Approximate values: calculated results with some random noise added.

For a system consisting of the Bi2Se3/HfNBr vdW heterojunction, the approximate r²SCAN+rVV10 with HSE06 band edges barrier height for electrons going from HfNBr to Bi2Se3 is -1.16 eV.
The approximate r²SCAN result for the diffusivity activation energy EA of V_Cu-mediated Ga_Cu diffusion in fcc copper is 1.88 eV.
The predicted binding energy of the complex for Zr_La• + V_O•• -> (Zr_La–V_O)••• (isolated defects minus complex) for Zr on La's site next to a vacancy of O in hexagonal La2O3 (P-3m1), using approximate HSE, is about 0.48 eV.
Modelling V_Al-mediated B_Al diffusion in wurtzite aluminum nitride (triply negative) with approximate HSE, one finds that the migration energy barrier Em parallel to the (0 0 1) plane is about 2.0 eV.
The approximate r²SCAN value of the shift of the VBO and CBO (In0.25Ga0.75As − GaAs) for In0.25Ga0.75As on GaAs(001) with H incorporated interstitially at the interface (1.56×10¹⁴ per cm²) is -0.04 eV.
For the energy of an interstitial in bulk Si relative to the main interface site of an interstitial Li atom at the Si0.5Ge0.5-on-Si(110) interface (1.19×10¹⁴ per cm²) (remark: the alloy is an ordered stand-in), approximate r²SCAN yields 0.13 eV.
